Estimated by a model fitted to DFT

When interstitial H next to interstitial Na in monoclinic HfO2 in P21/c is calculated with ML-HSE06 hybrid DFT (remark: shallow levels aren't counted), the trap level E$_t$ − E$_v$ (2+/0) is 3.74 eV.
We ran ML-HSE06 hybrid DFT on tungsten-site aluminum next to tungsten-site calcium in tungstenite (tungsten disulphide) in P6$_3$/mmc, no. 194 (remark: shallow levels aren't counted) and found that its trap level E$_t$ − E$_v$ (1−/2−) is 0.67 eV.
We ran estimated HSE06 hybrid DFT on phosphorus-site carbon next to gallium-site tungsten in cubic gallium(III) phosphide (remark: shallow levels aren't counted) and found that its trap level E$_t$ − E$_v$ (0/1−) is 1.91 eV.
We ran ML-HSE06 hybrid DFT on indium-site strontium next to a copper interstitial defect in cubic indium sesquioxide (remark: shallow levels aren't counted) and found that its trap level E$_t$ − E$_v$ (2+/1+) is 0.59 eV.